Crystal	Symmetry	Method	Result
Y3AgSiS7	P63	ML-r2SCAN	r2SCAN E_g w/o SOC 2.30 eV
Ir4AuZn intermetallic	P4/mmm	ML-r2SCAN	reflectivity (450 nm) 66.1 %
Rb2SnCl4H2	C2/m	ML-r²SCAN+rVV10 shifted to the HSE06 gap	direct absorption coefficient at 589 nm 0.0 per μm
Sc8Cu3Ni3RuRh	Im-3m	ML-r2SCAN	N(E_F) including spin-orbit coupling 0.607 per eV per atom